These calculated values have been blurred a little, so none is exact

4H-SiC (P63mc), Al substituting for Si and substitutional F on the C site side by side by approximate HSE06 => defect-pair binding energy for Al_Si(-1) + F_C(+1) → Al_Si–F_C(0) 1.13 eV
monoclinic HfO2, nearest-neighbour configuration of one F atom in place of a host O atom and one Y atom in place of a host Hf atom by approximate HSE06 => binding energy (positive if they attract) (F_O(+1) + Y_Hf(0) → F_O–Y_Hf(+1)) 0.37 eV